ML-r²SCAN predicts that an Ag contact to GaN(000-1) has an interface energy of 1.67 J/m².
ML-r²SCAN with HSE06 band edges predicts that Y2C on InAlAs2(110) (remark: this method failed a lab check) has an electron barrier of 0.25 eV.